# Learned estimates of DFT results (not first-principles results)

Within an ML model of a learned potential, amorphous Si27.8Mg13.1O40.2N18.9 is found to have a density of 2.70 g/cm3.